amorphous Se0.27As0.23Sb0.18Ge0.17Te0.15 was studied in an ML model of a learned potential, where its mass density ρm equals 5.05 g/cm3.